formula  space group  theory  predicted E<sub>g</sub> [eV]
GaVSe<sub>3</sub>  P6<sub>1</sub>22, hexagonal  ML-HSE06  1.13
Ba<sub>3</sub>LaInGeSe<sub>9</sub>  R-3c, rhombohedral  ML-G0W0 with spin-orbit coupling  1.69
ordered KIn<sub>0.5</sub>Ga<sub>0.5</sub>O<sub>2</sub>  P2/m, monoclinic  ML-evGW0  4.83
Li<sub>2</sub>ScRbF<sub>6</sub>  Fm-3m, cubic  ML-GW (G0W0 from r2SCAN)  11.26
Ta<sub>2</sub>Ti<sub>6</sub>Sn<sub>2</sub>PdS<sub>16</sub>  P-62m, hexagonal  ML-HSE06  0.00
Hf<sub>3</sub>BiPbS<sub>10</sub>  P2<sub>1</sub>3, cubic  ML-HSE06  0.00
Ca3RhO6  R-3  ML-HSE06  1.63
AlRu2O6  P321  ML-HSE06  0.44
Zn<sub>11</sub>InSe<sub>8</sub>S<sub>4</sub>  P1, triclinic  ML-DD-RSH-CAM with r2SCAN's spin-orbit coupling  1.46
Rb<sub>3</sub>Li<sub>6</sub>V<sub>5</sub>Sn<sub>6</sub>F<sub>36</sub>  P2<sub>1</sub>, monoclinic  ML-HSE06  2.58
LiIn<sub>3</sub>Si<sub>4</sub>F<sub>24</sub>  Cc, monoclinic  ML-HSE06  4.18
Ca3ZnGa6O12(O2)  Cm  ML-HSE06  3.82
HfTi2Fe6O15  P3  ML-HSE06  3.28
Ca<sub>5</sub>Bi<sub>2</sub>Ir<sub>3</sub>O<sub>17</sub>  P-42m, tetragonal  ML-HSE06  0.90
VNi<sub>12</sub>In<sub>3</sub>  P4/mmm, tetragonal  ML-HSE06  0.00
Hf<sub>5</sub>Ge<sub>3</sub>N  P6<sub>3</sub>/mcm, hexagonal  ML-HSE06  0.00
Y3Fe4Co2SiSn2P3  P2/m  ML-HSE06  0.00
K2USnTe4Se2  P-1  ML-HSE06  1.16
MgSiAsS  R3m, rhombohedral  ML-HSE06  1.51
Eu<sub>5</sub>Bi<sub>3</sub>S<sub>12</sub>  P-62m, hexagonal  ML-HSE06  0.04
Ca<sub>2</sub>LaAlGe<sub>2</sub>O<sub>9</sub>  P3m1, trigonal  ML-HSE06  4.60
K<sub>2</sub>Ag<sub>4</sub>Te<sub>2</sub>Se  C2/m, monoclinic  ML-HSE06+D3  0.71
RbNb<sub>3</sub>O<sub>8</sub>  P2<sub>1</sub>/c, monoclinic  ML-HSE06  4.61
Al3AsS3  C2/m  ML-GW (G0W0 from r2SCAN)  2.86